This document contains no calculations or measurements, only machine-learned estimates of what each named method would give. Some random noise has been added.

The surrogate r2SCAN+rVV10 separation energy per unit area (after relaxation, impurity kept on the side that minimizes the energy) for the Pd(001)/rutile-type IrO2(110) interface after the addition of B impurities at 1.4e15 cm⁻² (remark: this method has passed no lab check, and failed one on pairs that react) is about 3.3 J/m2.
The predicted relaxed work of separation (cost per unit area of detaching the film, with the impurity on the more favourable face) for Ca(001) on aluminium diboride-type ScB2(10-11) with a sheet density of 4.0e14 Cl atoms per cm² where the two meet (remark: not checked against measurements), using surrogate r2SCAN, is 1.5 J/m2.
Note that the surrogate r2SCAN+rVV10 relaxed adhesion energy (work per area to split the interface, minimized over which surface keeps the impurity) for the interface between Sn(100) and lithium niobate-type LiNbO3(11-20) containing C at an areal density of 10.6 nm^-2 (remark: this method failed a lab check: a work of adhesion's change between two substrates) is 0.7 J/m².
Estimated relaxed work of adhesion for the interface between CoAl(110) and Hf-ended HfB2(0001) (aluminium diboride structure) containing N at 9.4 atoms per nm² (remark: not checked against measurements) (surrogate r2SCAN): 2.74 J/m².
With surrogate r2SCAN, the relaxed work of separation (impurity left on the energetically preferred surface) for MoN(10-10) (δ-MoN structure) coated with Os(0001), with 7.0 atoms of Ti per square nanometre at the boundary (remark: not checked against measurements) is 2.5 J/m².
Surrogate r2SCAN | the Ga(010)/Ta-ended tungsten carbide-type TaN(10-11) interface after the addition of 3.7 atoms of H per square nanometre (remark: not checked against measurements) | relaxed separation work | about 1.81 J/m2
Surrogate r2SCAN+rVV10 predicts the impurity-modified work of separation for Bi(0001) bonded to tetragonal zirconia-type ZrO2(101) with B at a coverage of 1.86 ML in between (remark: this method failed a lab check: a work of adhesion's change between two substrates) to be 0.8 J/m².
